Machine-learning estimates, not calculations

With surrogate r2SCAN+rVV10, we obtain for a PdTe2 (0001)/4H SiC (0001)A stack (remark: this method failed a lab check: work of separation) a work of separation of 1.41 J/m².